Formula & Symmetry & Method & Cohesive energy [eV per atom] \\
\hline
Y2AlS4 & P21/m & ML-r2SCAN+rVV10 & 5.5 \\
V$_2$CrNiAs$_3$Pd$_2$ & C2, #5 & ML-DFT (r2SCAN) & 4.2 \\
ScMgAu2Cu2 & I4/mmm & ML-DFT (r2SCAN) & 3.9 \\
NiTi$_2$TaN$_5$ & C2/m, #12 & ML-DFT (r2SCAN) & 6.2 \\